{"compound": "ZrSi2 on GaN(0001)", "method": "ML-r2SCAN with HSE06 band edges", "remark": "this method failed a lab check", "barrier height ΦBn [eV]": 0.53}
{"compound": "CaAg contact on diamond (111)", "method": "ML-r2SCAN with HSE06 band edges", "remark": "this method failed a lab check", "barrier height ΦBn [eV]": 4.05}
{"compound": "TiPt3 contact on InAlAs2 (110)", "method": "ML-r2SCAN with HSE06 band edges", "remark": "this method failed a lab check", "barrier height ΦBn [eV]": 0.55}
{"compound": "Cu2Sb contact on AlGaN2 (0001)", "method": "ML-r2SCAN with HSE06 band edges", "remark": "this method failed a lab check", "barrier height ΦBn [eV]": 1.58}
{"compound": "Be5Au contact on diamond (111)", "method": "ML-r2SCAN with HSE06 band edges", "remark": "this method failed a lab check", "barrier height ΦBn [eV]": 4.45}
{"compound": "V5Si3 contact on SiGe (110)", "method": "ML-r2SCAN with HSE06 band edges", "remark": "this method failed a lab check", "barrier height ΦBn [eV]": 0.65}
{"compound": "MoIr contact on AlN (000-1)", "method": "ML-r2SCAN with HSE06 band edges", "remark": "this method failed a lab check", "barrier height ΦBn [eV]": 2.54}
{"compound": "NbZn3 on CdZnTe2(001)", "method": "ML-r2SCAN with HSE06 band edges", "remark": "this method failed a lab check", "barrier height ΦBn [eV]": 0.74}
{"compound": "Ti2Pd contact on Ge (001)", "method": "ML-r2SCAN with HSE06 band edges", "remark": "this method failed a lab check", "barrier height ΦBn [eV]": 0.45}
{"compound": "ScNi contact on Si (111), with interfacial Se", "method": "ML-r2SCAN with HSE06 band edges", "remark": "this method failed a lab check", "barrier height ΦBn [eV]": 0.30}
{"compound": "LaSn3 contact on AlGaN2 (0001)", "method": "ML-r2SCAN with HSE06 band edges", "remark": "this method failed a lab check", "barrier height ΦBn [eV]": 1.63}
{"compound": "Ta contact on 4H-SiC (000-1)", "method": "ML-r2SCAN with HSE06 band edges", "remark": "this method failed a lab check", "barrier height ΦBn [eV]": 0.80}
{"compound": "Ti3Cu4 contact on BeTe (001)", "method": "ML-r2SCAN with HSE06 band edges", "remark": "this method failed a lab check", "barrier height ΦBn [eV]": 1.58}
{"compound": "HfN contact on Si (110), with interfacial Ag", "method": "ML-r2SCAN with HSE06 band edges", "remark": "this method failed a lab check", "barrier height ΦBn [eV]": 0.52}
{"compound": "NbPt2 contact on Cd2SeTe (110)", "method": "ML-r2SCAN with HSE06 band edges", "remark": "this method failed a lab check", "barrier height ΦBn [eV]": -0.15}
{"compound": "PdGa contact on AlGaN2 (0001)", "method": "ML-r2SCAN with HSE06 band edges", "remark": "this method failed a lab check", "barrier height ΦBn [eV]": 1.92}